# Predictions of a model fitted to DFT for materials that may not exist (not calculations)

TaNbO (P4/nmm, No. 129) was studied in ML-r2SCAN, where its shear modulus μ equals 99 GPa.